Estimates, from a fitted model

Columns: ML-estimated out-of-plane lattice constant [Å]; ML-estimated volume per atom [Å³ per atom]
BaAgSeF (P4/nmm), 9.26 22.2
Cl6SiSr (R-3m), 12.82 26.0
LiEr(WO4)2 (P-3m1), 9.37 12.01
SrIr4Mg2Ge4 (I-42m), 7.74 18.21
Cr2SmAs2 (I4/mmm), 12.00 18.17
SrYGe4N7 (P63mc), 8.94 13.04
CeGa2Ag2 (I4/mmm), 9.90 20.6
SrTe6O13 (R-3), 13.73 15.57
NaFe4P3 (P4/mmm), 6.84 13.62
SrZnFeF6 (P-31c), 8.49 14.14
CdTi(BO3)2 (R-3), 15.81 10.11
LiHoO2 (R-3m), 15.00 12.79
Ca3Nb6Mo4O26 (P-62m), 9.38 12.18
K3Zn4As3H12O19 (R3c), 9.81 11.73
Ga2.9Ge0.1Fe (P42/mnm), 6.15 16.01
As0.03Bi0.97 (R-3m), 14.49 34.7